Surrogate-model predictions

We ran surrogate HSE06 hybrid DFT on Si hopping between interstitial positions in Cu₂O [Pn-3m] (cuprite, q = 0) and found that its migration barrier is 0.65 eV.